Surrogate-model predictions

We ran ML-r²SCAN+rVV10 on orthorhombic MgB7(011) on a rhombohedral CuRhO2(10-14) substrate and found that its interfacial work of separation is 3.6 J/m².
We ran ML-r²SCAN+rVV10 on hexagonal Co(0001) on a rhombohedral GaF3(11-20) substrate (remark: this method failed a lab check: work of separation) and found that its interfacial work of separation is 0.7 J/m².
We ran ML-r²SCAN+rVV10 on tetragonal TiGa3(101) on a tetragonal Zr5Te4(110) substrate and found that its interfacial work of separation is 1.3 J/m².
When orthorhombic ZrPtGe(001) on a tetragonal Sn(100) substrate is calculated with ML-r²SCAN+rVV10, the interfacial work of separation is 2.2 J/m².
When P4/mmm FePt(001) on Fm-3m TbAs(100) is calculated with ML-r²SCAN+rVV10, the interfacial work of separation is 2.8 J/m².
When monoclinic Pt3Si(11-1) on a hexagonal Mg(10-10) substrate is calculated with ML-r²SCAN+rVV10, the interfacial work of separation is 3.1 J/m².
When rhombohedral PdCoO2(01-12) on a trigonal CaMg2Bi2(0001) substrate is calculated with ML-r²SCAN+rVV10 (remark: this method failed a lab check: work of separation), the interfacial work of separation is 1.4 J/m².
When tetragonal TiAl3(001) on a cubic ScAuSn(110) substrate is calculated with ML-r²SCAN+rVV10 (remark: this method failed a lab check: work of separation), the interfacial work of separation is 2.6 J/m².